Properties predicted by machine learning for materials that may not exist (not first-principles results)

Crystal & Symmetry & Method & Unscreened plasma energy of free electrons [eV] \\
\hline
BiSbRh₆Au₈ & Pmm2 & ML-r2SCAN & 3.56 \\
InSb₂Te & P-3m1 & ML-r2SCAN & 1.77 \\
Mg₈Cu₂Ge & P3m1 & ML-r2SCAN & 4.76 \\
MgCuNiGa & F-43m & ML-r2SCAN & 7.68 \\
BiPd₅Ru₅Se₁₀ & I4/mmm & ML-r2SCAN+rVV10 & 1.98 \\
MoMnRhGe & F-43m & ML-r2SCAN & 2.95 \\
Al₂Ga₃Si₁₄AsPd₃ & P4mm & ML-r2SCAN & 3.21 \\
Sr₂Cu₃In₆ & P-62m & ML-r2SCAN & 3.72 \\
Sr₄AgCu₃ & Pmm2 & ML-r2SCAN & 3.99 \\
Ti3TaAg4 & Cc & ML-r2SCAN & 2.87 \\
PrRhC₂ & Amm2 & ML-r2SCAN & 2.12 \\
CaPdSi₂B & P4/mmm & ML-r2SCAN & 4.25 \\